| Formula | Space group | System | Functional | Remark | Result |
|---|---|---|---|---|---|
| Ti(N) alloy at 550 K | - | - | ML-r²SCAN | - | free energy of solute segregation to grain boundaries -0.07 eV |
| monoclinic Ba4HfTi2O10 | P2_1, monoclinic | - | ML-HSE06 | - | estimated energy band gap 4.33 eV |
| In0.5Ga0.5As0.0625Sb0.9375–CdSe0.125Te0.875 heterointerface, strained to CdTe (001) | - | - | ML-HSE06 with spin–orbit coupling | this method failed a lab check | conduction band offset (CdSe0.125Te0.875 relative to In0.5Ga0.5As0.0625Sb0.9375) 0.40 eV |
| tetragonal Ir4RuBe5 | P4/mmm, tetragonal | - | ML-r²SCAN | - | estimated energy band gap 0.00 eV |
| tetragonal FeNiB2 | I-4m2, tetragonal | - | ML-r2SCAN, quasi-harmonic to first order | - | mean linear thermal expansion coefficient at 300 K from r2SCAN 7.9 ppm/K |
| Lu2Se2S | R-3m | Se on S's site, in the growth that favours it most | ML-r2SCAN with HSE06 band edges | further charges may be stable | formation energy with the Fermi level at midgap -0.01 eV |
| Ca(SeH)I | P63mc | - | ML-r2SCAN+rVV10 | - | bulk modulus B 18.4 GPa |
| tetragonal AlZn7Cu7Pt3 | P-4m2, tetragonal | - | ML-r²SCAN | - | enthalpy of formation -0.29 eV per atom |
| CaB2N2H10 bilayer | - | - | ML-r2SCAN+rVV10 | this method failed a lab check | work of separation 0.277 J m⁻² |
| amorphous GeAsSe (atomic ratio Ge:As:Se = 15:13:72) | - | - | ML-r²SCAN | a learned potential made the glass | low-frequency dielectric constant 8.6 |
| Fe(110) bonded to ZnO(11−20) (wurtzite structure) | - | - | ML-r2SCAN+rVV10 with HSE06 band edges | - | n-type SBH -0.10 eV |
| trigonal Hf3Zr15Sc15Ni2Os4 | P-3m1, trigonal | - | ML-r²SCAN | - | electron-phonon resistivity at 300 K 158 uOhm cm |
| Ca(100) on top of V2Se9(110) | - | - | ML-r2SCAN+rVV10 with HSE06 band edges | this method failed a lab check | n-type SBH 0.43 eV |
| OsSi(110) covered by Ga2Se3(010) | - | - | ML-r2SCAN+rVV10 with HSE06 band edges | - | valence band offset (Ga2Se3 relative to OsSi) -1.09 eV |
| amorphous Hf24.9Si6.7Al2O66.3 | - | - | ML-r2SCAN+rVV10 | a learned potential made the glass | modulus of elasticity 130 GPa |
| orthorhombic AgInBr4 | Pmc2_1, orthorhombic | (110)-oriented surface, from the bulk band edges | ML-HSE06 | - | IP 7.40 eV |
| tetragonal Hf6Ta4Al3Ge5 | I4/mmm, tetragonal | - | ML-r²SCAN | - | plasma frequency 2.87 eV |
| Pnma GaO2H(100) on I-42m Ag2ZnSnS4(001) | - | - | ML-r2SCAN+rVV10 with HSE06 band edges | - | valence band offset (GaO2H relative to Ag2ZnSnS4) -3.72 eV |
| hexagonal LiAuIn | P-62m, hexagonal | - | ML-r²SCAN | - | modulus of elasticity in shear 20.0 GPa |
| C14H18Cl2N2O2 | P-1 | - | ML-r2SCAN+rVV10 | - | bulk modulus B 13.9 GPa |
| orthorhombic Si2Sb14H10NCl9 | Pnma, orthorhombic | - | ML-r2SCAN+rVV10 | - | conduction-band effective mass 0.78 mₑ |
| trigonal ordered Y2Hf1.5Ti1.5N4 | P-3m1, trigonal | (0001)-oriented surface | ML-r²SCAN | - | surface formation energy 1.67 J m⁻² |
| PtTe(0001) on top of Cs2ZrCl6(111) | - | - | ML-r2SCAN+rVV10 with HSE06 band edges | this method failed a lab check | n-type SBH 1.82 eV |
| orthorhombic Sr2ZnP2 | Cmc2_1, orthorhombic | - | ML-r2SCAN+rVV10 | - | conduction-band effective mass 0.32 mₑ |